These calculated values have been blurred a little, so none is exact

According to approximate r²SCAN, vacancy-assisted diffusion of substitutional Ta on Hf sites in monoclinic hafnium dioxide (q=-3) has a migration barrier (along [0 0 1]) of 3.73 eV.

According to approximate HSE06, C on N's site next to a vacancy of N in BN (space group F-43m) (remark: C_N–v_N can rearrange into a lower defect) has a transition level below conduction band (-1/-2) of 0.69 eV.